Rough figures, taken from calculations and perturbed at random.

What does approximate r²SCAN give for the three-dimensional diffusion barrier (upper limit) of diffusion of interstitial Br in ZnO (singly positive) (remark: In r2SCAN a form with the displaced host atom further from the guest, or the host further rearranged, lies up to 0.2 eV below the lowest compact form)? 1.10 eV.
The entry for diffusion of interstitial Au in tetragonal HfSiO₄ (I4₁/amd, zircon-type, singly negative) records the approximate r²SCAN three-dimensional diffusion barrier (upper limit) as about 0.99 eV.
In the approximate r²SCAN description of migration of the F_O–V_O pair in tetragonal ZrO₂ (P4₂/nmc, tetragonal, triply positive) (remark: The guest and the vacancy have formal charges of one sign, so they may repel, and be kept together only by the definition), the three-dimensional diffusion barrier (upper limit) is 0.5 eV.
Entry for Ru migration by the interstitial mechanism in HfO2 (P21/c, monoclinic, charge +1, unpaired electrons: 1): approximate r²SCAN three-dimensional diffusion barrier (upper limit) = about 4.3 eV.
